Approximate values from a learned model for possibly hypothetical materials:

Crystal  Method  Remark  Predicted Tauc gap [eV]
melt-quenched amorphous Bi₅₈Te₄₂ (at.%)  ML-r²SCAN with HSE06's shift  a learned potential made the glass; this method failed a lab check  0.66
melt-quenched amorphous Ge₆Sb₃₅Se₅₉ (at.%)  ML-r²SCAN with HSE06's shift  a learned potential made the glass; this method failed a lab check  1.38
amorphous Hf57Lu43 oxynitride with 19% N  ML-r²SCAN with HSE06's shift  a learned potential made the glass; this method failed a lab check  3.95
melt-quenched amorphous (Al₂O₃)₀.₄₇₁(CaO)₀.₅₂₉  ML-r²SCAN with HSE06's shift  a learned potential made the glass; this method failed a lab check  5.42
amorphous Si90Mg10 oxide  ML-r²SCAN with HSE06's shift  a learned potential made the glass; this method failed a lab check  7.20
amorphous Ge51Si49 oxide  ML-r²SCAN with HSE06's shift  a learned potential made the glass; this method failed a lab check  5.55
amorphous Zr82Ti18 oxide  ML-r²SCAN with HSE06's shift  a learned potential made the glass; this method failed a lab check  4.44
amorphous Si44Na30Ge20Al6 oxide  ML-r²SCAN with HSE06's shift  a learned potential made the glass; this method failed a lab check  5.20
amorphous La66Mg24Sc10 oxide  ML-r²SCAN with HSE06's shift  a learned potential made the glass; this method failed a lab check  4.98
melt-quenched amorphous (TeO₂)₀.₃₆(SiO₂)₀.₃₃₇(Y₂O₃)₀.₁₆₃(HfO₂)₀.₁₄  ML-r²SCAN with HSE06's shift  a learned potential made the glass; this method failed a lab check  4.21
melt-quenched amorphous Rh₂₈Ag₂₄Se₃₄S₁₄ (at.%)  ML-r²SCAN with HSE06's shift  a learned potential made the glass; this method failed a lab check  1.59
amorphous Zr65B20Al15 oxynitride with 30% N  ML-r²SCAN with HSE06's shift  a learned potential made the glass; this method failed a lab check  3.65
amorphous Ge39Si30S31  ML-r²SCAN with HSE06's shift  a learned potential made the glass; this method failed a lab check  1.00
melt-quenched amorphous (BaO)₀.₆₆₇(SiO₂)₀.₂₅₈(B₂O₃)₀.₀₇₅  ML-r²SCAN with HSE06's shift  a learned potential made the glass; this method failed a lab check  5.06
melt-quenched amorphous Ga₂₆As₈S₆₆ (at.%)  ML-r²SCAN with HSE06's shift  a learned potential made the glass; this method failed a lab check  2.23
melt-quenched amorphous (BaO)₀.₆₈₅(SrO)₀.₂₂₈(Al₂O₃)₀.₀₈₇  ML-r²SCAN with HSE06's shift  a learned potential made the glass; this method failed a lab check  3.82
amorphous Zr73Ti16Hf11 oxide  ML-r²SCAN with HSE06's shift  a learned potential made the glass; this method failed a lab check  4.46
melt-quenched amorphous La₀.₉₁Ta₀.₀₉O₁.₁₁₇N₀.₃₁₅  ML-r²SCAN with HSE06's shift  a learned potential made the glass; this method failed a lab check  3.22
amorphous Sb21P18S54Te7  ML-r²SCAN with HSE06's shift  a learned potential made the glass; this method failed a lab check  1.75
melt-quenched amorphous BiO₁.₃₉N₀.₀₇₃  ML-r²SCAN with HSE06's shift  a learned potential made the glass; this method failed a lab check  2.78
amorphous Y67Fe23Hf10 oxide  ML-r²SCAN with HSE06's shift  a learned potential made the glass; this method failed a lab check  4.41
amorphous Zr52La33Hf8Co7 oxide  ML-r²SCAN with HSE06's shift  a learned potential made the glass; this method failed a lab check  4.73
melt-quenched amorphous (SiO₂)₀.₇₅₁(ZnO)₀.₁₉(La₂O₃)₀.₀₅₈  ML-r²SCAN with HSE06's shift  a learned potential made the glass; this method failed a lab check  6.12
melt-quenched amorphous (Sc₂O₃)₀.₃₉₉(HfO₂)₀.₆₀₁  ML-r²SCAN with HSE06's shift  a learned potential made the glass; this method failed a lab check  5.43
amorphous Cu53Hf25Ta22 oxide  ML-r²SCAN with HSE06's shift  a learned potential made the glass; this method failed a lab check  4.10
melt-quenched amorphous In₂₀Ge₁₄S₆₆ (at.%)  ML-r²SCAN with HSE06's shift  a learned potential made the glass; this method failed a lab check  2.22
melt-quenched amorphous (SnO₂)₀.₆(B₂O₃)₀.₂₅(TeO₂)₀.₁₅  ML-r²SCAN with HSE06's shift  a learned potential made the glass; this method failed a lab check  3.40
amorphous Si72Ga16N12 oxide  ML-r²SCAN with HSE06's shift  a learned potential made the glass; this method failed a lab check  5.63
melt-quenched amorphous Si₀.₈₅Ba₀.₁₃Al₀.₀₂O₀.₆₂₂N₀.₈₂₅  ML-r²SCAN with HSE06's shift  a learned potential made the glass; this method failed a lab check  4.77
amorphous Zr49Y29Al22 oxide  ML-r²SCAN with HSE06's shift  a learned potential made the glass; this method failed a lab check  5.32
melt-quenched amorphous Ta₇In₆Sb₁₄Se₇₃ (at.%)  ML-r²SCAN with HSE06's shift  a learned potential made the glass; this method failed a lab check  1.32
amorphous W53Ba31Pb16 oxide  ML-r²SCAN with HSE06's shift  a learned potential made the glass; this method failed a lab check  4.30